Machine-learning estimates, not calculations

## orthorhombic CoGe2 (110)/cubic SrHg (110) interface
ML-r2SCAN+rVV10 results
interface separation energy: 1.96 J m⁻²